Estimated by a model fitted to DFT

Q: What does ML-r2SCAN+rVV10 give for rhombohedral Sr3P2O8(0001) on top of trigonal Mg4Ta2O9(0001)?
A: The work of separation is 2 J/m².

Q: What does ML-r2SCAN+rVV10 give for P21/m HfSe3(10-1) on Fm-3m Cs2ZrCl6(110)?
A: The work of separation is 0.2 J/m².

Task: estimate the ML-r2SCAN+rVV10 result for cubic TiIr3(111) on top of C15 ZrW2(111).
Answer: work of separation 6 J/m²

Task: estimate the ML-r2SCAN+rVV10 result for F-43m HfPdSn(100) on P42/mnm MgF2(110).
Answer: work of separation 0.8 J/m²

Q: What does ML-r2SCAN+rVV10 give for L10 NbIr(101) on top of body-centered tetragonal In(001)?
A: The work of separation is 2.3 J/m².

Task: estimate the ML-r2SCAN+rVV10 result for tetragonal BaTiO3(110) on top of tetragonal ZnSnP2(101).
Answer: work of separation 0.9 J/m²

Q: What does ML-r2SCAN+rVV10 give for antiperovskite Ti3AlN(100) on top of WC-type MoP(10-10)?
A: The work of separation is 3.2 J/m².

Q: What does ML-r2SCAN+rVV10 give for rhombohedral Ga2O3(0001) on top of hexagonal SrCuAs(0001)?
A: The work of separation is 1.6 J/m².